| crystal | method | remark | work of separation [J m⁻²] |
|---|---|---|---|
| Nb5N6(0001) [P63/mcm]/RuTe2(111) [Pa-3] | ML-r2SCAN+rVV10 | this method failed a lab check | 1.99 |